Predictions of a model fitted to DFT for known or invented materials (not first-principles results):

Q: What does ML-r2SCAN+rVV10, without spin-orbit coupling, averaged at 300 K, over all directions give for orthorhombic Cu1 Rb1 S4 Sc2 in Cmcm?
A: The average effective mass of holes is 0.8 m0.

Task: estimate the ML-r2SCAN meta-GGA result for TiNi3 deposited on InAlAs2 (110).
Answer: interfacial energy 1.1 J/m2

Q: What does ML-r2SCAN+rVV10 give for monoclinic C17H15N2O2 in Cc?
A: The effective mass of a hole (m*h) is 11 m0.

Task: estimate the ML-r2SCAN+rVV10, averaged at 300 K result for tetragonal Bi2 F1 O2 S2 Sb1 in I4mm.
Answer: average effective mass of holes 0.6 m0